In place of calculations or measurements, all entries below give a machine-learned model's estimate of what the named method would yield. Some random noise has been added.

Surrogate HSE06 puts the binding energy (energy released when two neutral defects form a neutral pair) for the first-neighbour pair formed by a single Ge atom replacing Zn and an extra Zn atom between lattice sites in zinc-blende ZnS at about 1.2 eV.
As for the 1NN complex of the Mo interstitial with Br on the S sublattice in bulk 2H-MoS2, the pair binding energy (neutral charge states, negative if unbound) with surrogate HSE06 comes out at 0.3 eV.
For reference, the surrogate HSE06 association energy (energy released on pairing, with all species neutral) for Ru at an interstitial site and the Si-on-Zn substitution side by side in wurtzite ZnO is 0.1 eV.
Within surrogate HSE06, the binding energy (drop in energy from two distant neutral defects to one neutral pair) for a single O interstitial in the first coordination shell of an extra Ti atom between lattice sites in hafnon, HfSiO4 comes to 4.9 eV.
Turning to the Mn-on-Si substitution in the first coordination shell of substitutional Sb on the O site in Si2N2O (Cmc21), the surrogate HSE06 pair dissociation energy (energy needed to split the neutral pair into isolated neutral defects) amounts to about 2.3 eV.
Checked the surrogate HSE06 binding energy for a defect pair in cubic BN with Bi at a site normally held by B next to P substituting for N (remark: all defects neutral) and got -0.1 eV.
